Ti2Sb3Ru4Rh3O19 (space group R-3m) | ML-DFT (r2SCAN) | estimated band gap with spin-orbit coupling 0.02 eV
MnCr3P6C2O24 (space group P1) | ML-hybrid DFT (HSE06) | estimated band gap with spin-orbit coupling 1.83 eV
tetragonal Ba2 Cu1 Ir3 Si4 (space group P-4m2, no. 115) | ML-DFT (r2SCAN) | estimated band gap with spin-orbit coupling 0.00 eV
rhombohedral La3 Li4 Se8 (space group R-3m, no. 166) | ML-DFT (r2SCAN) | estimated band gap with spin-orbit coupling 0.00 eV
orthorhombic Ca1 Ga2 Ta3 (space group Fmm2, no. 42) | ML-DFT (r2SCAN) | estimated band gap with spin-orbit coupling 0.00 eV
triclinic F1 H15 Np13 O3 Sn1 (space group P-1, no. 2) | ML-hybrid DFT (HSE06) | estimated band gap with spin-orbit coupling 0.20 eV
Y9Ge3Bi2Se8 (space group Cmc21) | ML-DFT (r2SCAN) | estimated band gap with spin-orbit coupling 0.00 eV
LaTa3O9 (space group P21/m) | ML-DFT (r2SCAN) | estimated band gap with spin-orbit coupling 3.56 eV